ML estimates for materials that may not exist (not simulated directly)

Al$_2$BaGe (space group Amm2) was studied in ML-r2SCAN, where its isochoric specific heat capacity (298 K) equals 0.35 J/g·K.
Dy$_4$GeHfMn$_2$O$_{12}$ (space group Pc) was studied in ML-r²SCAN+U, where its isochoric specific heat capacity (298 K) equals 0.33 J/g·K.
CsKO$_4$Sb$_2$ (space group C2) was studied in ML-r2SCAN, where its isochoric specific heat capacity (298 K) equals 0.35 J/g·K.
La$_2$O$_7$Th$_2$ (space group Fd$\bar{3}$m) was studied in ML-r²SCAN+rVV10, where its isochoric specific heat capacity (298 K) equals 0.27 J/g·K.
A15 IrNb$_3$ was studied in ML-r2SCAN, where its isochoric specific heat capacity (298 K) equals 0.20 J/g·K.
Within ML-r2SCAN, CCo$_3$V$_3$ (space group Fd$\bar{3}$m) is found to have an isochoric specific heat capacity (298 K) of 0.44 J/g·K.
Within ML-r²SCAN+U, ZnYRh2O5 (space group P1) is found to have an isochoric specific heat capacity (298 K) of 0.40 J/g·K.
Within ML-r²SCAN+U, BaCoO$_6$W (space group P312) is found to have an isochoric specific heat capacity (298 K) of 0.35 J/g·K.
Within ML-r2SCAN, Rb2LiRhBr6 (space group Fm-3m) is found to have an isochoric specific heat capacity (298 K) of 0.32 J/g·K.
Within ML-r²SCAN+rVV10, K$_6$MnTe$_4$ (space group P6$_3$mc) is found to have an isochoric specific heat capacity (298 K) of 0.34 J/g·K.
HgMg$_3$Te$_4$ (space group P$\bar{4}$3m) was studied in ML-r²SCAN+rVV10, where its isochoric specific heat capacity (298 K) equals 0.24 J/g·K.
Within ML-r²SCAN+U, Fr2AgF6 (space group Fm-3m) is found to have an isochoric specific heat capacity (298 K) of 0.31 J/g·K.
BiFMgO$_2$ (space group P4mm) was studied in ML-r²SCAN+rVV10, where its isochoric specific heat capacity (298 K) equals 0.35 J/g·K.
F$_3$IrTe$_6$ (space group R$\bar{3}$c) was studied in ML-r²SCAN+rVV10, where its isochoric specific heat capacity (298 K) equals 0.23 J/g·K.
BaZnCr2O8 (space group R-3) was studied in ML-r²SCAN+U, where its isochoric specific heat capacity (298 K) equals 0.51 J/g·K.
Within ML-r²SCAN+rVV10, GeRbScTe$_3$ (space group P2$_1$/m) is found to have an isochoric specific heat capacity (298 K) of 0.25 J/g·K.
CaFHO (space group P2$_1$2$_1$2$_1$) was studied in ML-r2SCAN, where its isochoric specific heat capacity (298 K) equals 0.95 J/g·K.
Within ML-r2SCAN, Rh$_2$ScSn (space group Fm$\bar{3}$m) is found to have an isochoric specific heat capacity (298 K) of 0.25 J/g·K.
CaSb$_2$Te$_4$ (space group R$\bar{3}$m) was studied in ML-r²SCAN+rVV10, where its isochoric specific heat capacity (298 K) equals 0.21 J/g·K.
BiCa$_2$O$_5$Zn (space group Cmc2$_1$) was studied in ML-r2SCAN, where its isochoric specific heat capacity (298 K) equals 0.43 J/g·K.
CaMgMn2Ag8Br16 (space group C2221) was studied in ML-r2SCAN, where its isochoric specific heat capacity (298 K) equals 0.30 J/g·K.
Within ML-r2SCAN, Ge$_2$O$_6$Ti (space group C2/c) is found to have an isochoric specific heat capacity (298 K) of 0.55 J/g·K.
Within ML-r²SCAN+U, O$_6$Sc$_2$SnV (space group R3) is found to have an isochoric specific heat capacity (298 K) of 0.54 J/g·K.
Ni2FeSiSe4 (space group I-42m) was studied in ML-r2SCAN, where its isochoric specific heat capacity (298 K) equals 0.36 J/g·K.